Machine-learning estimates.

* barium tungstate-II, point defect N_O: ML-r²SCAN with HSE06 band edges (remark: further charges may be stable) transition level above valence band (+1/0) 2.06 eV
* tetragonal ordered In0.5Ga0.25Al0.25P in I-42m, #121, point defect P_In: ML-r²SCAN with HSE06 band edges (remark: further charges may be stable) transition level above valence band (+1/0) 1.26 eV
* ZrTi3O8 in P-1, interstitial O: ML-DFT-HSE06 (remark: further charges may be stable) transition level above valence band (+1/0) 1.20 eV
* CuNbO3 in C2/m, Cl on O's site: ML-DFT-HSE06 (remark: further charges may be stable) transition level above valence band (+1/0) 1.58 eV
* monoclinic ordered InTe0.5S2.5 in P2_1/c, #14, point defect F_S: ML-r²SCAN with HSE06 band edges (remark: further charges may be stable) transition level above valence band (+1/0) 1.47 eV
* Sr4Hf3ZrO12 in P-1, O vacancy: ML-DD-RSH-CAM (remark: further charges may be stable) transition level above valence band (+1/0) 5.42 eV
* tetragonal U2SrNa2O7 in I4/mmm, #139, point defect O_i: ML-DFT-HSE06 (remark: further charges may be stable) transition level above valence band (+1/0) 0.62 eV
* strontium vanadate fluorapatite (Sr5V3O12F), point defect N_O: ML-r²SCAN with HSE06 band edges (remark: further charges may be stable) transition level above valence band (+1/0) 1.83 eV
* orthorhombic MnCuO2 in Pna2_1, #33, point defect N_O: ML-DFT-HSE06 (remark: further charges may be stable) transition level above valence band (+1/0) 0.14 eV
* trigonal V6Ca10O25 in P-3, #147, point defect Ca_V: ML-DFT-HSE06 (remark: further charges may be stable) transition level above valence band (+1/0) 1.49 eV
* CdIn2SnAs4 in I-42m, As vacancy: ML-DFT-HSE06 (remark: further charges may be stable) transition level above valence band (+1/0) 0.38 eV
* orthorhombic magnesium orthosilicate (Mg2SiO4) in Imma, #74, point defect N_O: ML-DFT-HSE06 (remark: further charges may be stable) transition level above valence band (+1/0) 1.35 eV
* orthorhombic scandium aluminate (ScAlO3) in Pnma, #62, point defect Cr_Sc: ML-DFT-HSE06 (remark: further charges may be stable) transition level above valence band (+1/0) 1.06 eV
* rhombohedral ScY3O6 in R-3, #148, point defect F_O: ML-r²SCAN with HSE06 band edges (remark: further charges may be stable) transition level above valence band (+1/0) 5.33 eV
* GdTeF in P21/m, F on Te's site: ML-r²SCAN with HSE06 band edges (remark: further charges may be stable) transition level above valence band (+1/0) 1.76 eV
* orthorhombic MgAlO4B in Ccc2, #37, point defect B_Al: ML-r²SCAN with HSE06 band edges (remark: further charges may be stable) transition level above valence band (+1/0) 1.33 eV
* hexagonal aluminum nitride (AlN) in P6_3mc, #186, point defect Nb_Al: ML-DFT-r2SCAN (remark: further charges may be stable) transition level above valence band (+1/0) 3.66 eV
* hexagonal AlSr3P3 in P6_3/m, #176, point defect Ge_P: ML-r²SCAN with HSE06 band edges (remark: further charges may be stable) transition level above valence band (+1/0) 0.32 eV
* orthorhombic RbGeF5 in Cmce, #64, point defect Co_Ge: ML-r²SCAN with HSE06 band edges (remark: further charges may be stable) transition level above valence band (+1/0) 1.55 eV
* rhombohedral TaAgH6 in R-3, #148, point defect H_i: ML-DD-RSH-CAM (remark: further charges may be stable) transition level above valence band (+1/0) 2.27 eV
* tetragonal barium titanate (BaTiO3) in I4/m, #87, point defect Ba_i: ML-r²SCAN with HSE06 band edges (remark: further charges may be stable) transition level above valence band (+1/0) 4.09 eV
* MgCuP in Pnma, interstitial H: ML-DD-RSH-CAM (remark: further charges may be stable) transition level above valence band (+1/0) 0.36 eV
* orthorhombic Gd2SrO4 in Cmcm, #63, point defect Va_Gd: ML-DFT-HSE06 (remark: further charges may be stable) transition level above valence band (+1/0) 0.82 eV
* cubic RhPSe in P2_13, #198, point defect F_Se: ML-r²SCAN with HSE06 band edges (remark: further charges may be stable) transition level above valence band (+1/0) 1.53 eV
* triclinic CoAlSc2Mg2O8 in P-1, #2, point defect O_i: ML-r²SCAN+rVV10 with HSE06 band edges (remark: further charges may be stable) transition level above valence band (+1/0) 0.99 eV
* tetragonal ZrBeN2 in I4_1/amd, #141, vanadium at the Zr position: ML-r²SCAN with HSE06 band edges (remark: further charges may be stable) transition level above valence band (+1/0) 1.11 eV
* orthorhombic strontium hafnate (SrHfO3) in Pnma, #62, point defect F_O: ML-DFT-HSE06 (remark: further charges may be stable) transition level above valence band (+1/0) 5.88 eV
* tetragonal ordered Hf0.75Zr0.25O2 in I-42m, #121, point defect Nb_Zr: ML-DFT-HSE06 (remark: further charges may be stable) transition level above valence band (+1/0) 3.94 eV
* tuite (tricalcium phosphate), point defect N_O: ML-r²SCAN with HSE06 band edges (remark: further charges may be stable) transition level above valence band (+1/0) 1.82 eV
* orthorhombic ScCuSrSe2S in Cmcm, #63, point defect Pm_Sr: ML-DD-RSH-CAM (remark: further charges may be stable; 4f levels left out) transition level above valence band (+1/0) 1.91 eV
* monoclinic Ti4Gd2O11 in C2, #5, point defect Va_Ti: ML-r²SCAN with HSE06 band edges (remark: further charges may be stable) transition level above valence band (+1/0) 1.40 eV
* Mg2HfO4 in P4122, Hf vacancy: ML-DFT-HSE06 (remark: further charges may be stable) transition level above valence band (+1/0) 1.32 eV